Rough figures, taken from calculations and perturbed at random.

The short answer is that the approximate r2SCAN (VASP, on a learned potential's structure, coarse mesh) average segregation energy per defect for a (10-13) grain boundary in ruthenium doped interstitially with carbon at position 1 is about -1.1 eV.
The approximate hybrid DFT (HSE06) Eb for neutral pair from neutral constituents (isolated defects minus complex) for Al(Si)–In(Si) in Si is about 0.74 eV.
Estimated segregation energy from bulk Si0.5Ge0.5 for Si0.5Ge0.5 on (001) Si with Sb substitution for either Ge or Si at the interface (0.84×10¹⁴ per cm²) (remark: the alloy is an ordered stand-in) (approximate DFT (r2SCAN)): about -0.05 eV.
In the case of S on O's site next to interstitial F in monoclinic HfO2 (P21/c) (remark: S_O–F_i can rearrange into a lower defect; the host may rearrange around F_i(0); F_i can rearrange into a lower defect), the Eb for neutral pair from neutral constituents (isolated defects minus complex) from approximate hybrid DFT (HSE06) is 1.26 eV.
For the upper bound to the energy barrier for 2D migration in the (1 0 0) plane of vacancy-mediated Y diffusion on the Zr sublattice in monoclinic ZrO2 (5- charge state) (remark: The guest and the vacancy have formal charges of one sign, so they may repel, and be kept together only by the definition), approximate DFT (r2SCAN) yields about 2.88 eV.
The approximate r2SCAN (VASP, relaxed) prediction for the ΔSBH for electrons of Ga substituting for Si in plane 3 (site 1, 4 Si neighbors) at the a-Ti0.50Si0.50/Si interface, sample 1 is 0.19 eV.
The approximate hybrid DFT (HSE06) prediction for the Eb for neutral pair from neutral constituents (isolated defects minus complex) of B(Ga)–Si(Ga) in GaN is 0.15 eV.
If approximate DFT (r2SCAN) is used for a substitutional Mg impurity (Al or In site) at the In0.5Al0.5As/InP(001) interface (0.72×10¹⁴ per cm²), the resulting segregation energy from bulk InP is about -0.07 eV.
The segregation energy from bulk In0.5Al0.5P for arsenic substituted for phosphorus at the interface of In0.5Al0.5P grown on In0.5Ga0.5P(001) (0.78×10¹⁴ per cm²), according to approximate DFT (r2SCAN), is about -0.1 eV.
Based on approximate DFT (r2SCAN), the Eb for (As(Si)-Zn(Si))^{0} from As(Si)^{1+} + Zn(Si)^{1-} (isolated defects minus complex) for As(Si)–Zn(Si) in Si is estimated at 0.97 eV.
For the valence band offset ΔEv (positive if lower in SrZrN2) of P42/nmc HfO2(100) on R-3m SrZrN2(10-14), approximate r2SCAN+rVV10 with HSE06 band edges yields -1.85 eV.
We report the approximate HSE06+SOC conduction band offset ΔEc (positive if lower in Zn0.4375Cd0.5625Se0.75Te0.25) for the Zn0.4375Cd0.5625Se0.75Te0.25/InP heterojunction, strained to InP (110) (remark: this method failed a lab check: barrier for electrons) as about 0.09 eV.
Question: For Si0.5Ge0.5 on (111) Si with Bi substitution for either Ge or Si at the interface (1.95×10¹⁴ per cm²) (remark: the alloy is an ordered stand-in), what is the segregation energy from bulk Si0.5Ge0.5 in approximate hybrid DFT (HSE06)? Answer: about -0.08 eV.
The entry for Al in place of Ge or Si at the interface of Si0.5Ge0.5 on Ge(001) (0.78×10¹⁴ per cm²) (remark: the alloy is an ordered stand-in) records the approximate DFT (r2SCAN) segregation energy from bulk Si0.5Ge0.5 as about -0.13 eV.
Our approximate hybrid DFT (HSE06) estimate of the energy at the top of the highest solute-atom jump for vacancy-mediated C diffusion on the O sublattice in rutile SnO2 (neutral charge state, unpaired electrons: 2) (remark: At the lowest form or the saddle a carrier is only weakly bound, and spreads over much of the supercell) is about 1.88 eV.
The approximate DFT (r2SCAN) functional places the transition level ε(2-/0) measured from the VBM for Cl(O)–Ta(Zr) in monoclinic ZrO2 at about 4.6 eV.
Going by approximate DFT (r2SCAN), the 3D migration barrier for vacancy-mediated Ga diffusion on the Ti sublattice in rock-salt TiC (remark: The search reached its limit of time before it had tried every likely hop, so a lower path is likelier than usual; In r2SCAN the search met a form with two or more host atoms on other elements' sites, 3.9 eV under the path's top; The C atoms round a vacancy of Ti can bond to each other in many ways, of which a search meets only some) should be about 6.40 eV.
This section concerns Sn migration by the vacancy mechanism in GaN (P63mc, wurtzite, on Ga's site, paired with a vacancy of Ga, charge -2), whose migration energy in the (0 0 1) plane in approximate DFT (r2SCAN) is about 2.3 eV.
